Approximate values: calculated results with some random noise added.

Modelling migration of the W_Ag–V_Ag pair in elemental silver (Ag) (remark: The lowest form has the vacancy as far from the guest as the definition allows, so they may repel, and be kept together only by the definition) with approximate r²SCAN, one finds that the vacancy–solute binding energy (positive values indicate attraction) is about 0.0 eV.
Our approximate r²SCAN+rVV10 with HSE06 band edges estimate of the E_c(film) - E_c(substrate) for Fd-3m Ge(110) on P3121 Se(10-10) is about 0.09 eV.
The approximate r²SCAN number for the solute energy difference (germanium interior minus silicon interior) of F_i at the Ge/Si(001) heterointerface (1.69×10¹⁴/cm²) is -0.12 eV.
In the case of the Al₀.₅Ga₀.₅As/GaAs(001) heterojunction with an interfacial Bi_As defect (1.56×10¹⁴/cm²), the ΔE_seg (GaAs bulk → interface) from approximate r²SCAN is 0.04 eV.
Q: What is the approximate PBE0 trap level E_t − E_v (+2/+1) for a pair made of an Y vacancy and H at an interstitial site (V_Y–Hᵢ) in cubic yttrium(III) oxide (remark: the host may rearrange around v_Y–H_i(+2); the host may rearrange around v_Y–H_i(+1))? A: about 1.0 eV.
If approximate r²SCAN+rVV10 is used for P63/mmc Tl(10-10) on F-43m AlP(110) (remark: this method failed a lab check: work of separation), the resulting ideal work of separation is 0.5 J m⁻².
For a system consisting of GaAs on Ge(110) with Bi incorporated on Ge sites at the interface (1.46×10¹⁴/cm²), the approximate HSE06 segregation energy from bulk Ge is about 0.0 eV.
The table lists the approximate r²SCAN+rVV10 with HSE06 band edges E_c(film) - E_c(substrate) for scandium oxide (100) [Ia-3] on top of thallium hexachloroplatinate (100) [Fm-3m] as about 3.39 eV.
Density functional theory with approximate HSE06 puts the trap depth E_c − E_t (-3/-4) for a pair made of P on the Si site and Ti on the Si site (P_Si–Ti_Si) in β-trisilicon tetranitride (remark: some electrons of P_Si–Ti_Si(-3) may be the host's own; some electrons of P_Si–Ti_Si(-4) may be the host's own; P_Si–Ti_Si(-4) may not be converged) at 0.2 eV.
The approximate HSE06 result for the trap depth E_c − E_t (+1/0) of a substitutional N dopant (N_Si) in elemental silicon (Si) is 0.50 eV.
For a pair made of C on the O site and W on the Hf site (C_O–W_Hf) in baddeleyite-type hafnium dioxide (remark: C_O–W_Hf can rearrange into a lower defect), the metastable trap depth E_c − E_t (+2/+1) at the approximate HSE06 level of theory is 3.26 eV.
Approximate PBE0 | a pair made of Sn on the Ga site and a native O interstitial (Sn_Ga–Oᵢ) in beta-gallia (remark: Sn_Ga–O_i(+1) is lower with its parts further apart) | trap level E_t − E_v (+2/+1) | about 1.8 eV
The approximate r²SCAN+rVV10 with HSE06 band edges functional places the E_v(film) - E_v(substrate) for germanium dioxide (100) [P4₂/mnm] on top of cuprous oxide (110) [Pn-3m] at about -2.7 eV.
With the approximate r²SCAN (VASP, unrelaxed, spin orbit: False) functional, the electron barrier height shift for Sn substituting for Ge in plane 3 of the Si₀.₅Ge₀.₅/amorphous Ni₀.₅₀(Si,Ge)0.50 interface (site 4, coordinated by 4 Si, sample 2) works out to 0.03 eV.
At the approximate HSE06 level, the barrier to long-range migration in three dimensions for migration of the B_C–V_C pair in diamond-cubic carbon (1- charge state, unpaired electrons: 2) is about 3.94 eV.
As for a pair made of Ta on the Hf site and Y on the Hf site (Ta_Hf–Y_Hf) in ordered Hf₀.₅Zr₀.₅O₂ (Pc, No. 7, ordered alloy structure), the pair binding energy for neutral pair from neutral constituents (> 0 is attractive) with approximate HSE06 comes out at 4.45 eV.
